triclinic Ge13Ni13Te32 (P1, #1) by ML-r²SCAN+rVV10 -> V/N 25 Å^3/atom
triclinic Sc23ReSe24S24 (P1, #1) by ML-r2SCAN -> V/N 21 Å^3/atom
NPt3 (P4/mmm) by ML-r2SCAN -> V/N 14 Å^3/atom
monoclinic Sc4Mg3Ag2 (C2/m, #12) by ML-r2SCAN -> V/N 22 Å^3/atom
rhombohedral La12SiTi6 (R-3, #148) by ML-r2SCAN -> V/N 30 Å^3/atom
rhombohedral TcSbPt8Au (R-3, #148) by ML-r2SCAN -> V/N 16 Å^3/atom
trigonal Li2SrBi2 (P-3m1, #164) by ML-r2SCAN -> V/N 29 Å^3/atom
tetragonal TaNbGeSi3 (P4mm, #99) by ML-r2SCAN -> V/N 15 Å^3/atom
hexagonal BaCo2In (P63/mmc, #194) by ML-r2SCAN -> V/N 25 Å^3/atom
monoclinic Ca2Mg2In (C2/m, #12) by ML-r2SCAN -> V/N 30 Å^3/atom
trigonal Hf6CdNiAg10Se7 (P3m1, #156) by ML-r2SCAN -> V/N 20 Å^3/atom
monoclinic Ba4In2AgPt5 (P2/m, #10) by ML-r2SCAN -> V/N 27 Å^3/atom
monoclinic Au2S3 (gold(III) sulfide) (C2/m, #12) by ML-r²SCAN+rVV10 -> V/N 22 Å^3/atom
hexagonal Nb4O3Bi (P63/mmc, #194) by ML-r2SCAN -> V/N 15 Å^3/atom
LiTaO2 (R-3m) by ML-r²SCAN+rVV10 -> V/N 9.6 Å^3/atom
cubic Mn5Al5Ga3Ir5Ru2 (F-43m, #216) by ML-r2SCAN -> V/N 14 Å^3/atom